Machine-learning estimates, not calculations

* vanadium dihydride (111) [Fm-3m]/gallium oxide (01-12) [R-3c] junction: ML-r²SCAN+rVV10 (remark: this method failed a lab check: work of separation) interface separation energy 1.65 J/m^2
* iron palladium (101) [P4/mmm]/CaAg(010) [Cmcm] junction: ML-r²SCAN+rVV10 interface separation energy 2.37 J/m^2
* tantalum hemicarbide (01-11) [P-3m1]/molybdenum diphosphide (111) [Cmc21] junction: ML-r²SCAN+rVV10 interface separation energy 3.36 J/m^2
* YMg(100) [Pm-3m]/lanthanum(100) [Fm-3m] junction: ML-r²SCAN+rVV10 interface separation energy 2.04 J/m^2
* Fdd2 Ba3P4(010) on Pmc21 AlInN2(100) [wurtzite (11-20)]: ML-r²SCAN+rVV10 interface separation energy 0.99 J/m^2
* HfRu(100) [Pm-3m]/Ti3Se4(10-10) [P63/m] junction: ML-r²SCAN+rVV10 interface separation energy 2.49 J/m^2
* V3Ge(111) [Pm-3n]/platinum ditelluride (0001) [P-3m1] junction: ML-r²SCAN+rVV10 interface separation energy 2.64 J/m^2
* nickel nitride (0001) [P6322]/palladium diantimonide (111) [Pa-3] junction: ML-r²SCAN+rVV10 interface separation energy 2.82 J/m^2